# Machine-learning estimates for possibly hypothetical materials

With ML-HSE06+D3, we obtain for Ga5Lu3O12 garnet an ε_s of 13.3.